None of the values below was calculated or measured; each is a machine-learned estimate of what the named method would yield. Some random noise has been added.

For a complex of a gold substitutional on silicon and a cobalt substitutional on silicon in sinoite (disilicon dinitride oxide), the ML-HSE binding energy (positive if they attract) (between neutral defects) is about 2.2 eV.
For O on S's site next to interstitial Mo in zinc-blende ZnS (F-43m), we find the ML-HSE complex binding energy (positive if bound) for neutral pair from neutral constituents to be 0.9 eV.
Q: What is the ML-HSE binding energy (positive if they attract) (between neutral defects) for the vacancy-Au pair ($\mathrm{V_{As}}$–$\mathrm{Au_{B}}$) in cubic BAs (F$\bar{4}$3m, #216)? A: 3.8 eV.
As for a defect pair in 1L-WS₂ with the Ba_W substitutional defect next to the Ba-on-W substitution, the binding energy (energy released when two neutral defects form a neutral pair) with ML-HSE comes out at 1.1 eV.
The short answer is that the ML-HSE binding energy (positive if they attract) (between neutral defects) for Mg on Ga's site next to interstitial Al in zinc-blende GaAs (F-43m) is 2.8 eV.
Here the E_b (neutral pair from neutral constituents, isolated defects minus complex) for a P(Ti)-Si(Ti) pair in tetragonal strontium titanium trioxide (I4/mcm) is given by ML-HSE as about 1.0 eV.
For a pair made of H in an interstitial position and Sr at the Ti position in anatase titanium(IV) oxide, ML-HSE gives the binding energy (energy cost of separating the pair) for neutral pair from neutral constituents as 3.76 eV.
We consider Cl substituting for O paired with vanadium substituting for Ge in rutile GeO2 (P4_2/mnm), for which the ML-HSE pair binding energy (positive if bound) for neutral defects is 1.1 eV.
The ML-HSE data give the binding energy (positive if they attract) (between neutral defects) for a complex of a W atom occupying a Hf lattice site and Ni in an interstitial position in m-HfO<sub>2</sub> as 3.3 eV.
In ML-HSE, the binding energy Eb (> 0 is attractive) for neutral pair from neutral constituents associated with substitutional Al on the Mo site neighboring a Nb interstitial defect (Al_Mo–Nb_i) in 2H-MoS2 (P6_3/mmc) is 2.0 eV.
What does ML-HSE give for the E_bind (positive = bound) for neutral pair from neutral constituents of the Ti_Mg–Cuᵢ center in B1 magnesium monoxide? 0.75 eV.
The value we adopt for the ML-HSE binding energy (positive if they attract) (between neutral defects) of a N–Sc defect pair (N_{O}–Scᵢ) in baddeleyite (ZrO₂) is about 4.07 eV.
